Calculated results with some random noise added

## monoclinic hafnium oxide, silicon–titanium defect pair (Si(Hf)–Ti(Hf))
approximate hybrid DFT (HSE06) results
binding energy (positive if they attract) (Si_Hf(+1) + Ti_Hf(0) → Si_Hf–Ti_Hf(+1)): 0.23 eV

## gallium nitride, arsenic–phosphorus defect pair (As(N)–P(N))
approximate hybrid DFT (HSE06) results
binding energy (positive if they attract) (As_N(+1) + P_N(+1) → As_N–P_N(+2)): 1.56 eV

## HfZrO4 in Pc, Sc on Hf's site next to interstitial H, an ordered alloy
approximate hybrid DFT (HSE06) results
binding energy (positive if they attract) (Sc_Hf(-1) + H_i(+1) → Sc_Hf–H_i(0)): 0.79 eV

## silicon, gold–lithium defect pair (Au(Si)–Li(i))
approximate hybrid DFT (HSE06) results
binding energy (positive if they attract) (Au_Si(-1) + Li_i(+1) + e⁻ → Au_Si–Li_i(-1)): 0.98 eV

## sapphire (alumina), chlorine–vacancy defect pair (Cl(O)–Va(Al))
approximate hybrid DFT (HSE06) results
remark: Cl_O–v_Al can rearrange into a lower defect; v_Al can rearrange into a lower defect
binding energy (positive if they attract) (Fermi level at mid-gap): 3.06 eV

## 4H-silicon carbide, hydrogen–nitrogen defect pair (H(i)–N(i))
approximate hybrid DFT (HSE06) results
remark: N_i can rearrange into a lower defect
binding energy (positive if they attract) (between neutral defects): 3.65 eV